Machine-learning estimates, not calculations

## monoclinic HfO2, I on O's site next to Sc on Hf's site
ML-predicted HSE06 results
complex binding energy, I_O(+5) + Sc_Hf(-1) → I_O–Sc_Hf(+4): 2.03 eV